Rough figures, taken from calculations and perturbed at random

Calculations on C on O's site next to La on Hf's site in monoclinic HfO2 with approximate HSE06 yield a +3/+2 ionization level above the VBM of 3.09 eV.
With approximate HSE06, we obtain for Ta on the W sublattice and the C_S substitutional defect on neighbouring sites in 2H-WS2 [P63/mmc] an energy of the -1/-2 transition above the valence band top of 1.14 eV.
With approximate HSE06, we obtain for the nearest-neighbour pair of the Cl-on-O substitution and the Mg_Ga substitutional defect in beta-Ga2O3 [C2/m] a transition level above valence band (+1/0) of 0.73 eV.
Calculations on a vacant O site next to a V_O vacancy in theta-Al2O3 with approximate HSE06 (remark: v_O–v_O(+4) has rearranged away from the named sites; v_O–v_O(+4) may not be converged) yield an energy of the +4/+2 transition above the valence band top of 2.96 eV.
Calculations on C on O's site next to P on Si's site in alpha-quartz SiO2 with approximate HSE06 (remark: C_O–P_Si(-1) is lower with its parts further apart) yield a transition level above valence band (0/-1) of 5.15 eV.
With approximate HSE06, we obtain for a nearest-neighbor pair of substitutional P on the Si sublattice and F in place of one O atom in orthorhombic Si2N2O a ε(+2/+1) above the valence band maximum of 1.99 eV.
Calculations on the nearest-neighbour pair of a vacant Si site and H at an interstitial site in β-Si3N4 with approximate HSE06 (remark: the host may rearrange around v_Si–H_i(0); the host may rearrange around v_Si–H_i(-1)) yield a E(0/-1) − E_VBM of 1.29 eV.
Calculations on a complex of substitutional C on the O site and one Ge atom in place of a host Zr atom at nearest-neighbour separation in monoclinic ZrO2 with approximate HSE06 yield a +4/+2 level, VBM-referenced of 2.5 eV.
With approximate HSE06, we obtain for a single H interstitial adjacent to the H_i defect in alpha-quartz GeO2 a +2/0 level, VBM-referenced of 2.99 eV.
Calculations on F on O's site next to N on O's site in zircon-type ZrSiO4 with approximate HSE06 yield a ε(+1/0) − E_V of 2.56 eV.
With approximate HSE06, we obtain for O substituting for C in diamond (C) a thermodynamic charge transition level (+1/0) from the valence band of 2.33 eV.
With approximate HSE06, we obtain for Al at a Sn site paired with Sb on the Sn site in rutile SnO2 a thermodynamic charge transition level (+1/0) from the valence band of 0 eV.
With approximate HSE06, we obtain for the nearest-neighbour configuration of a single Zn vacancy and the Na-on-Zn substitution in wurtzite ZnO [P63mc] a transition level for -2/-3 relative to the VBM of 1.89 eV.
With approximate HSE06, we obtain for the 1NN complex of the V_Se defect with interstitial H in zinc-blende ZnSe (remark: at or just beyond a band edge in HSE06) a (+3/+1) level measured from the valence band maximum of 0.09 eV.
Calculations on a vacancy of S next to a vacancy of S in bulk 2H-MoS2 with approximate HSE06 yield a ε(0/-1) referenced to the valence band edge of 0.69 eV.
With approximate HSE06, we obtain for the 1NN complex of an interstitial H atom with the Sr_Hf substitutional defect in Hf0.5Zr0.5O2 in hafnia's polar orthorhombic form, with Hf and Zr in alternate (001) planes (remark: the host may rearrange around Sr_Hf–H_i(+2); the host may rearrange around Sr_Hf–H_i(+1)) a thermodynamic charge transition level (+2/+1) from the valence band of 0.51 eV.
Calculations on a vacancy of Ge next to interstitial O in diamond-cubic Ge [Fd-3m] with approximate HSE06 yield a 0/-1 level, VBM-referenced of 0.39 eV.
With approximate HSE06, we obtain for substitutional S on the O sublattice in bixbyite In2O3 (remark: the host may rearrange around S_O(+6); S_O(+6) may not be converged; the host may rearrange around S_O(+4); S_O(+4) may not be converged) a transition level above valence band (+6/+4) of 1.15 eV.
With approximate HSE06, we obtain for Sc on Al's site next to a vacancy of N in wurtzite AlN [P63mc] a transition level for 0/-1 relative to the VBM of 4.22 eV.
Calculations on a vacancy of Ga next to interstitial H in zinc-blende GaAs with approximate HSE06 (remark: v_Ga–H_i can rearrange into a lower defect) yield a thermodynamic charge transition level (-1/-2) from the valence band of 0.29 eV.
Calculations on a Ge_Y substitution next to an O interstitial in cubic Y2O3 [Ia-3] with approximate HSE06 yield a position of the +2/+1 level above the VBM of 0.82 eV.
With approximate HSE06, we obtain for the C_Si-N_i pair in silicon a +1/0 ionization level above the VBM of 0.44 eV.
Calculations on the B_Be-Li_Be pair in alpha-BeO with approximate HSE06 yield a ε(+1/0) − E_V of 0.54 eV.
With approximate HSE06, we obtain for a nearest-neighbor pair of a Nb_Ti substitution and a F_O substitution in rutile TiO2 [P42/mnm] (remark: sensitive to the host's soft mode) a ε(+2/+1) − E_V of 2.72 eV.
Calculations on N on Se's site next to N on Se's site in 2H-WSe2 [P63/mmc] with approximate HSE06 (remark: N_Se–N_Se(-1) has its parts in two layers) yield a ε(0/-1) referenced to the valence band edge of 0.42 eV.
With approximate HSE06, we obtain for Ca replacing a Ga atom paired with a Zn atom occupying a Ga site in wurtzite GaN a -1/-2 charge-state transition energy above the VBM of 1.16 eV.
Calculations on the O_C-P_Si pair in 3C-SiC with approximate HSE06 yield a ε(+2/+1) referenced to the valence band edge of 1.15 eV.
Calculations on Zr on Sc's site next to interstitial H in cubic Sc2O3 [Ia-3] with approximate HSE06 yield a 0/-2 level relative to the VBM of 5.29 eV.
Calculations on a Si atom occupying an Al site paired with the As vacancy in zinc-blende AlAs [F-43m] with approximate HSE06 (remark: Si_Al–v_As(-2) can rearrange into a lower defect; Si_Al–v_As can rearrange into a lower defect; at or just beyond a band edge in HSE06) yield a location of ε(-1/-2) above the valence band edge of 1.97 eV.
Calculations on La on the Hf sublattice paired with the La-on-Hf substitution at nearest-neighbour distance in hafnon, HfSiO4 with approximate HSE06 yield a -1/-2 level relative to the VBM of 0.22 eV.
Calculations on one H atom in an interstitial position as a nearest neighbour of the Al_Ti substitutional defect in antiferrodistortive SrTiO3 with approximate HSE06 (remark: sensitive to the host's soft mode; the perfect host can distort, which the reference lacks) yield a E(+1/0) − E_VBM of 0.71 eV.